Estimated by a model fitted to DFT

| compound | case | theory | binding energy (positive = bound) for (Be$_{Ga}$–C$_{i}$) (q = -1) formed from Be$_{Ga}$ (q = -1) + C$_{i}$ (q = 0) [eV] |
|---|---|---|---|
| gallium antimonide | complex of a Be dopant on a Ga site and interstitial C | ML-predicted HSE | 0.5 |